Estimates for ideal, clean interfaces

LiZnN(110) [F-43m]/YPtSb(110) [F-43m] interface by ML-predicted r2SCAN+rVV10 → work of separation 1.58 J/m²
YbHg(111) [Pm-3m]/AlB$_{2}$(0001) [P6/mmm] interface by ML-predicted r2SCAN+rVV10 → work of separation 2.53 J/m²
C(100) [Fd-3m]/Xe(111) [Fm-3m] interface by ML-predicted r2SCAN+rVV10 → work of separation 0.53 J/m²
CuBS$_{2}$(101) [I-42d]/BiVO$_{4}$(010) [C2/c] interface by ML-predicted r2SCAN+rVV10 → work of separation 0.73 J/m²
Xe(100) [Fm-3m]/TiPtGe(110) [F-43m] interface by ML-predicted r2SCAN+rVV10 → work of separation 0.29 J/m²
film of Mo(110) on Al-terminated 211 MAX-structured Ti$_{2}$AlC(0001) by ML-predicted r2SCAN+rVV10 (remark: this method has passed no lab check, and failed one on pairs that react) → work of separation 4.54 J/m²
Pm-3m CoAl(110) on Amm2 KNbO3(010) by ML-predicted r2SCAN+rVV10 (remark: this method failed a lab check: work of separation) → work of separation 1.08 J/m²
ZrSi$_{2}$(010) [Cmcm]/ZnTiO$_{3}$(0001) [R-3] interface by ML-predicted r2SCAN+rVV10 (remark: this method failed a lab check: work of separation) → work of separation 1.92 J/m²
GdVO$_{4}$(100) [I4$_{1}$/amd]/Rb$_{2}$SnCl$_{6}$(111) [Fm-3m] interface by ML-predicted r2SCAN+rVV10 → work of separation 0.49 J/m²
film of Ce(001) on HfO$_{2}$(101) (tetragonal zirconia type) by ML-predicted r2SCAN+rVV10 (remark: this method failed a lab check: a work of adhesion's change between two substrates) → work of separation 1.91 J/m²
Cu$_{2}$SnTe$_{3}$(010) [Imm2]/Nb$_{2}$GaC(0001) [P6$_{3}$/mmc] interface by ML-predicted r2SCAN+rVV10 → work of separation 2.54 J/m²
P63/mmc AuSn(0001) on C2/m TaSb2(20-1) by ML-predicted r2SCAN+rVV10 → work of separation 1.52 J/m²
In(001) [I4/mmm]/Mo$_{5}$Si$_{3}$(100) [I4/mcm] interface by ML-predicted r2SCAN+rVV10 → work of separation 2.73 J/m²
Hf$_{2}$Ge(101) [I4/mcm]/Na$_{2}$Se(111) [Fm-3m] interface by ML-predicted r2SCAN+rVV10 (remark: this method failed a lab check: work of separation) → work of separation 0.72 J/m²
TiAlN$_{2}$(110) [P4/mmm] [rock salt (100)]/InGaAs$_{2}$(100) [P-4m2] [zincblende (110)] interface by ML-predicted r2SCAN+rVV10 (remark: this method failed a lab check: work of separation) → work of separation 0.86 J/m²
film of Ce(111) on Mg-terminated cubic perovskite-structured KMgF$_{3}$(001) by ML-predicted r2SCAN+rVV10 (remark: this method failed a lab check: a work of adhesion's change between two substrates) → work of separation 0.74 J/m²
MoGe$_{2}$(101) [Pnma]/LaRu$_{2}$(100) [Fd-3m] interface by ML-predicted r2SCAN+rVV10 → work of separation 3.27 J/m²
BiVO$_{4}$(010) [Pbcn]/MgGeN$_{2}$(100) [Pna2$_{1}$] interface by ML-predicted r2SCAN+rVV10 → work of separation 1.32 J/m²
I-42m V3S(110) on P-31c Ti6O(0001) by ML-predicted r2SCAN+rVV10 → work of separation 3.97 J/m²
Ag(111) on LiF(001) (rock salt structure) by ML-predicted r2SCAN+rVV10 (remark: this method failed a lab check: a work of adhesion's change between two substrates) → work of separation 0.36 J/m²
Y$_{4}$C$_{5}$(010) [Pbam]/Ru(10-10) [P6$_{3}$/mmc] interface by ML-predicted r2SCAN+rVV10 → work of separation 3.93 J/m²
P63/mcm Sc5Si3(0001) on P-3m1 Nd2O2S(0001) by ML-predicted r2SCAN+rVV10 (remark: this method failed a lab check: work of separation) → work of separation 1.57 J/m²
Re(0001) on Si-ended V3Si(111) (A15 structure) by ML-predicted r2SCAN+rVV10 (remark: this method has passed no lab check, and failed one on pairs that react) → work of separation 4.91 J/m²
MgO(100) [Fm-3m]/CaMg$_{2}$As$_{2}$(10-11) [P-3m1] interface by ML-predicted r2SCAN+rVV10 → work of separation 0.52 J/m²